Estimated by a model fitted to DFT

GaN, diffusion of N-site P via N vacancies, triply positive | ML-DFT-r2SCAN | migration barrier 3.12 eV
monoclinic ZrO2, interstitial Ta (Ta_i) diffusion, triply positive | surrogate DFT-r2SCAN | migration barrier 2.43 eV
corundum Al2O3, diffusion of O-site P via O vacancies, triply positive | ML-DFT-r2SCAN | migration barrier 2.48 eV
GaSb, interstitial Zr (Zr_i) diffusion, doubly positive | surrogate DFT-r2SCAN | migration barrier 1.54 eV
In2O3 (Ia-3), Se migration by the interstitial mechanism, bixbyite, charge +4 | estimated DFT-r2SCAN | migration barrier 1.61 eV
Ge, interstitial Bi (Bi_i) diffusion, singly positive | ML-estimated DFT-r2SCAN | migration barrier 1.21 eV
β-Si3N4, interstitial C (C_i) diffusion, doubly negative | ML-DFT-r2SCAN | migration barrier 1.01 eV
3C-SiC, diffusion of Si-site Sn via Si vacancies, net charge 0 | ML-estimated DFT-r2SCAN | migration barrier 4.96 eV